Compound & Space group & Theory & Predicted smallest valence-to-conduction band separation at the same k-point [eV] \\
\hline
triclinic Y2RaSi2O7F2 & P-1 & ML-hybrid DFT (HSE06) & 6.95 \\
monoclinic Ni2La5O12 & C2 & ML-hybrid DFT (HSE06) & 1.82 \\
monoclinic InGeTe3 & C2/m & ML-r2SCAN+rVV10 & 0.70 \\
trigonal Cu3KS2 & P-3m1 & ML-hybrid DFT (HSE06) & 2.78 \\